Q: What does ML-r2SCAN with HSE06 band edges give for a Nb antisite on the Y site in yttrium niobate (P2/c) (in the growth that favours it most) (remark: further charges may be stable)?
A: The defect formation enthalpy with the Fermi energy at midgap is -0.71 eV.

Task: estimate the ML-r2SCAN+rVV10 with HSE06 band edges result for I4/mmm In(110) on a P63/mmc BaAgP(10-12) substrate (remark: this method failed a lab check).
Answer: barrier height ΦBn 0.46 eV